# Values estimated by a neural network (not simulated directly)

crystal, symmetry, system, theory, remark, midgap formation energy [eV]
half-Heusler yttrium platinum antimonide, -, "N_Sb defect, in the growth environment that most promotes this defect", ML-r2SCAN with HSE06 band edges, further charges may be stable, 4.20
Cs2C2O4, P21/c, "Br on O's site, in the growth that favours it most", ML-r2SCAN with HSE06 band edges, further charges may be stable, 2.75